Estimated by a model fitted to DFT

## ScAl$_3$N$_4$(010) [wurtzite (11-20)]/Rb$_2$Se(111) interface
ML-predicted r2SCAN+rVV10 results
work of separation: 0.53 J/m²

## TaRu(110)/FeGa$_3$(001) interface
ML-predicted r2SCAN+rVV10 results
remark: this method failed a lab check: work of separation
work of separation: 3.64 J/m²

## Ru(10-10)/TiH$_2$(101) interface
ML-predicted r2SCAN+rVV10 results
work of separation: 4.13 J/m²

## Ca(001)/Ta-ended Ta$_2$AlC(0001) interface
ML-predicted r2SCAN+rVV10 results
remark: this method has passed no lab check, and failed one on pairs that react
work of separation: 2.2 J/m²

## FeSn(20-21)/Fe$_2$B(001) interface
ML-predicted r2SCAN+rVV10 results
work of separation: 3.25 J/m²

## BiOF(001)/LiC(011) interface
ML-predicted r2SCAN+rVV10 results
work of separation: 0.64 J/m²

## RuAl(100)/RuP$_2$(010) interface
ML-predicted r2SCAN+rVV10 results
remark: this method failed a lab check: work of separation
work of separation: 4.54 J/m²

## Zr(10-10)/Nb$_3$Pt(110) interface
ML-predicted r2SCAN+rVV10 results
work of separation: 4.34 J/m²

## V$_2$GaC(10-10)/CuInSe$_2$(101) interface
ML-predicted r2SCAN+rVV10 results
remark: this method failed a lab check: work of separation
work of separation: 1.16 J/m²

## P4/nmm LaCuOS(102) on Pm-3m KMgF3(110)
ML-predicted r2SCAN+rVV10 results
work of separation: 0.84 J/m²

## ScRh$_3$(100)/MgTe(11-20) interface
ML-predicted r2SCAN+rVV10 results
remark: this method failed a lab check: work of separation
work of separation: 2.05 J/m²

## P4/mmm BaNb4O6(100) on Pm-3m PaIr3(100)
ML-predicted r2SCAN+rVV10 results
work of separation: 4.4 J/m²

## Pt(110)/V$_2$AlC(0001) interface
ML-predicted r2SCAN+rVV10 results
work of separation: 5.64 J/m²

## Cmcm ScGe2(021) on I4/mmm Bi2O2Se(103)
ML-predicted r2SCAN+rVV10 results
remark: this method failed a lab check: work of separation
work of separation: 1.24 J/m²

## WSi$_2$(110)/PdHg(101) interface
ML-predicted r2SCAN+rVV10 results
work of separation: 2.43 J/m²

## Hf$_2$Ge(112)/ZrRu(110) interface
ML-predicted r2SCAN+rVV10 results
work of separation: 3.49 J/m²

## Pbcn W2C(101) on Fm-3m NaBr(110)
ML-predicted r2SCAN+rVV10 results
remark: this method failed a lab check: work of separation
work of separation: 0.92 J/m²

## AlAsO$_4$(10-12)/TeO$_3$(01-12) interface
ML-predicted r2SCAN+rVV10 results
work of separation: 1.76 J/m²

## Pt3Sn(111) on RuO2(100) (rutile structure)
ML-predicted r2SCAN+rVV10 results
remark: this method has passed no lab check, and failed one on pairs that react
work of separation: 1.46 J/m²

## HfTe$_2$(0001)/SrF$_2$(110) interface
ML-predicted r2SCAN+rVV10 results
remark: this method failed a lab check: work of separation
work of separation: 0.25 J/m²

## IrGe(001)/La$_4$Ti$_3$O$_{12}$(10-14) interface
ML-predicted r2SCAN+rVV10 results
remark: this method failed a lab check: work of separation
work of separation: 1.21 J/m²

## V$_3$Ge(111)/Sr$_2$Ru$_3$O$_{10}$(100) interface
ML-predicted r2SCAN+rVV10 results
work of separation: 3.91 J/m²

## CaO(100)/K$_3$OI(100) interface
ML-predicted r2SCAN+rVV10 results
work of separation: 0.52 J/m²

## P21/c MoO2(100) on R-3c Zr3O(0001)
ML-predicted r2SCAN+rVV10 results
work of separation: 3.83 J/m²

## ScSb(100)/Nb$_2$AlC(0001) interface
ML-predicted r2SCAN+rVV10 results
work of separation: 2.9 J/m²

## trigonal La$_2$O$_3$(0001)/LaOF(101) interface
ML-predicted r2SCAN+rVV10 results
work of separation: 1.78 J/m²

## Mn$_2$Au(110)/Zn$_2$PN$_3$(100) interface
ML-predicted r2SCAN+rVV10 results
remark: this method failed a lab check: work of separation
work of separation: 1.55 J/m²

## Ni$_3$B(011)/Ti$_2$O$_3$(01-12) interface
ML-predicted r2SCAN+rVV10 results
work of separation: 2.57 J/m²

## Na(111)/LaB$_6$(111) interface
ML-predicted r2SCAN+rVV10 results
work of separation: 1.11 J/m²

## Ca(001)/NiSi(111) interface
ML-predicted r2SCAN+rVV10 results
remark: this method has passed no lab check, and failed one on pairs that react
work of separation: 2.35 J/m²

## Pm-3m TmAu(110) on Imm2 Cu2GeTe3(101)
ML-predicted r2SCAN+rVV10 results
work of separation: 1.76 J/m²

## Fm-3m Co2MnGa(110) on F-43m AlAs(110)
ML-predicted r2SCAN+rVV10 results
remark: this method failed a lab check: work of separation
work of separation: 2.31 J/m²